Estimates for ideal, clean interfaces

BaTe3 (101) (P-421m) covered by CdAs2 (100) (I4122) was studied in ML-r2SCAN+rVV10, where its work of interfacial separation equals 0.85 J/m^2.
KHoS2 (0001) (R-3m) covered by Rh (111) (Fm-3m) was studied in ML-r2SCAN+rVV10 (remark: this method failed a lab check: work of separation), where its work of interfacial separation equals 0.44 J/m^2.
Within ML-r2SCAN+rVV10, PdAs2 (110) (Pa-3) covered by Au (111) (Fm-3m) is found to have a work of interfacial separation of 1.71 J/m^2.
Within ML-r2SCAN+rVV10, P63/mmc Re(0001) on R-3m Bi2Te3(0001) (remark: this method failed a lab check: work of separation) is found to have a work of interfacial separation of 1.63 J/m^2.
Within ML-r2SCAN+rVV10, Au (001)/TiO2-terminated BaTiO3 (001) (remark: this method failed a lab check: a work of adhesion's change between two substrates) is found to have a work of separation (WoS) of 0.96 J/m^2.
Within ML-r2SCAN+rVV10, ZnGeN2 (010) (Pna21) covered by ZnAl2O4 (110) (Fd-3m) is found to have a work of interfacial separation of 1.99 J/m^2.
NdSe2 (100) (P21/c) covered by HfH2 (101) (I4/mmm) was studied in ML-r2SCAN+rVV10 (remark: this method failed a lab check: work of separation), where its work of interfacial separation equals 1.23 J/m^2.
Within ML-r2SCAN+rVV10, B6P (0001) (R-3m) covered by CaO2H2 (0001) (P-3m1) is found to have a work of interfacial separation of 0.3 J/m^2.
Within ML-r2SCAN+rVV10, I4/mcm W5Si3(110) on P63/mmc Nb4AlC3(0001) is found to have a work of interfacial separation of 4.59 J/m^2.
CaCO3 (10-14) (R-3c) covered by Zr3O (0001) (R-3c) was studied in ML-r2SCAN+rVV10 (remark: this method failed a lab check: work of separation), where its work of interfacial separation equals 1.09 J/m^2.
Pt2B (0001) (P63/mmc) covered by LaSn3 (111) (Pm-3m) was studied in ML-r2SCAN+rVV10, where its work of interfacial separation equals 2.97 J/m^2.
P-62m TaN(10-10) on Fm-3m Ag(110) was studied in ML-r2SCAN+rVV10, where its work of interfacial separation equals 2.56 J/m^2.
Within ML-r2SCAN+rVV10, Pm-3m SrHg(110) on Pbca ZnAs(010) (remark: this method failed a lab check: work of separation) is found to have a work of interfacial separation of 1.43 J/m^2.
Within ML-r2SCAN+rVV10, NiSb (10-10) (P63/mmc) covered by YGe (010) (Cmcm) is found to have a work of interfacial separation of 1.64 J/m^2.
Within ML-r2SCAN+rVV10, RbSmS2 (10-14) (R-3m) covered by V (110) (Im-3m) (remark: this method failed a lab check: work of separation) is found to have a work of interfacial separation of 1.96 J/m^2.
Within ML-r2SCAN+rVV10, I4/mmm TaNi2(001) on P63/mcm Hf5Si3(10-10) is found to have a work of interfacial separation of 4.74 J/m^2.
Within ML-r2SCAN+rVV10, P6/mmm TaB2(10-11) on Fm-3m Xe(110) (remark: this method failed a lab check: work of separation) is found to have a work of interfacial separation of 0.22 J/m^2.
RuAl (110)/PbWO4 (001) was studied in ML-r2SCAN+rVV10 (remark: this method failed a lab check: a work of adhesion's change between two substrates), where its work of separation (WoS) equals 1.13 J/m^2.
Within ML-r2SCAN+rVV10, V6Si5 (010) (Ibam) covered by Ni (100) (Fm-3m) is found to have a work of interfacial separation of 5.13 J/m^2.
TaB2 (0001) (P6/mmm) covered by Zr (0001) (P63/mmc) was studied in ML-r2SCAN+rVV10, where its work of interfacial separation equals 7.39 J/m^2.
PtGe (011) (Pnma) covered by YB4 (100) (P4/mbm) was studied in ML-r2SCAN+rVV10, where its work of interfacial separation equals 2.34 J/m^2.
Fm-3m La(110) on P63/mmc MoS2(0001) was studied in ML-r2SCAN+rVV10 (remark: this method failed a lab check: work of separation), where its work of interfacial separation equals 1.22 J/m^2.
Within ML-r2SCAN+rVV10, Nb (111) (Im-3m) covered by LiPd (0001) (P-6m2) is found to have a work of interfacial separation of 3.63 J/m^2.
Ce (111)/W2C (111) was studied in ML-r2SCAN+rVV10 (remark: this method has passed no lab check, and failed one on pairs that react), where its work of separation (WoS) equals 3.69 J/m^2.